Machine-learning estimates, not calculations

ML-estimated r2SCAN+rVV10 predicts that Cmcm VB(010) on P63mc CdSe(0001)B (remark: this method failed a lab check: work of separation) has a separation work of 2.39 J m⁻².
ML-estimated r2SCAN+rVV10 gives orthorhombic NiSb₂(010) on top of tetragonal Th₂N₂Te(101) (remark: this method failed a lab check: work of separation) a separation work of 0.9 J m⁻².
ML-estimated r2SCAN+rVV10 predicts that tetragonal Ti₅Si₄(001) on top of cubic PdSb₂(100) has a separation work of 2.51 J m⁻².
ML-estimated r2SCAN+rVV10 gives W(111) [Im3̄m] on top of hexagonal Ta₅N₆(0001) a separation work of 3.63 J m⁻².
ML-estimated r2SCAN+rVV10 gives P-3m1 HfS2(0001) on P42/mnm MgF2(110) a separation work of 0.24 J m⁻².
ML-estimated r2SCAN+rVV10 predicts that F-43m TiPtGe(110) on Ama2 Sr2GeSe4(100) has a separation work of 1.13 J m⁻².
ML-estimated r2SCAN+rVV10 gives hexagonal Mg(101̄1) on top of tetragonal LaCuOSe(101) (remark: this method failed a lab check: work of separation) a separation work of 1.05 J m⁻².
ML-estimated r2SCAN+rVV10 gives rhombohedral Ca₂PI(101̄4) on top of cubic KCl(110) a separation work of 0.4 J m⁻².